Approximate values from a learned model for known or invented materials (not first-principles results):

compound & symmetry & system & method & remark & result \\
\hline
monolayer MoSe2 on a ZrSiS electrode & - & - & ML-r²SCAN+rVV10 & - & unrelaxed work of separation 0.30 J/m² \\
GaGe3Ni2(111) & Pn-3m, no. 224 & - & ML-r²SCAN & - & surface energy 0.92 J/m2 \\
β-Al0.75In0.25GaO3/β-Al0.75Ga1.25O3 on β-Al0.5Ga1.5O3(−201) & - & - & an ML model of a dielectric-dependent hybrid+SOC & this method failed a lab check & hole barrier from the first layer into the second 0.21 eV \\
As2Mg & I4122, no. 98 & C_As defect & ML-HSE & further charges may be stable & transition level above valence band (0/-1) 0.52 eV \\
Co7Cu3O18Sb2 & Cm, no. 8 & Cl_O defect, in the growth that favours it most & ML-r²SCAN with HSE06 band edges & further charges may be stable & formation energy with Fermi level in mid gap 1.93 eV \\
Cu3NaS2(10-14) & R-3m, no. 166 & - & ML-r²SCAN+rVV10 & - & ionization energy 4.47 eV \\
La6Y8Bi3As5Se5 & Pmmn & - & ML-r²SCAN+rVV10 & - & plasma frequency 3.08 eV \\
AcK3La2S6 & C2/m, no. 12 & - & ML-r²SCAN & - & static permittivity 11.9 \\
C14Sb2Ti14V & C2/c, no. 15 & - & ML-r²SCAN & - & energy of formation -0.88 eV/atom \\
GeHfNa2Se4(201) & P2/m, no. 10 & from the bulk band edges & ML-HSE & - & ionization energy 4.58 eV \\
HgMg2MoO6 & R3, no. 146 & - & ML-r²SCAN & - & electronic permittivity 5.31 \\
GeSb4Se4 & P3m1 & (0001) surface & ML-r²SCAN & - & ionization energy 5.07 eV \\
Ag2C4Cu2Ti3(0001) & R-3m, no. 166 & - & ML-r²SCAN & - & work function 3.93 eV \\
Br6Fr2W(110) & Fm-3m, no. 225 & from the bulk band edges & ML-r²SCAN+rVV10 & - & ionization energy 5.91 eV \\
amorphous Hf75Cu25 oxide & - & - & ML-r²SCAN+rVV10 & a learned potential made the glass & formation energy -3.29 eV/atom \\
CaHf2SnS6 & C2/m & (20-1) surface, from the bulk band edges & ML-HSE & - & ionization energy 5.40 eV \\